Estimated by a model fitted to DFT

With ML-predicted r2SCAN+rVV10, we obtain for R32 Ni3Se2(10-11) on I4/mmm MoSi2(001) an ideal work of separation of 1.86 J/m2. With ML-predicted r2SCAN+rVV10, we obtain for the copper(I) chloride (110) [F-43m]/lithium phosphide (0001) [P63/mmc] interface an ideal work of separation of 0.37 J/m2. With ML-predicted r2SCAN+rVV10, we obtain for magnesium (0001) on niobium monoxide (110) (remark: this method has passed no lab check, and failed one on pairs that react) an ideal work of separation of 1.99 J/m2. With ML-predicted r2SCAN+rVV10, we obtain for the LaRh2 (110) [Fd-3m]/V3B4 (001) [Immm] interface an ideal work of separation of 4.21 J/m2. Calculations on silver (001) on layered boron nitride-type boron nitride (0001) with ML-predicted r2SCAN+rVV10 (remark: this method failed its lab check) yield an ideal work of separation of 0.4 J/m2. With ML-predicted r2SCAN+rVV10, we obtain for the iron palladium (101) [P4/mmm]/Y2BiO2 (001) [I4/mmm] interface an ideal work of separation of 2.82 J/m2. Calculations on the Cu3Al (100) [Pmmn]/ZrNi3 (10-10) [P63/mmc] interface with ML-predicted r2SCAN+rVV10 yield an ideal work of separation of 4.01 J/m2. Calculations on P-3m1 BaMg2As2(0001) on Pm-3m KMgH3(110) with ML-predicted r2SCAN+rVV10 yield an ideal work of separation of 0.76 J/m2.